Surrogate-model predictions

[surrogate r2SCAN+rVV10] Im-3m W(100) on P-3m1 BaMg2As2(0001) (remark: this method failed a lab check: work of separation): work of separation = 2.43 J/m²
[surrogate r2SCAN+rVV10] W(110) (Im-3m)/tetragonal Hf3Ge(110) interface: work of separation = 5.04 J/m²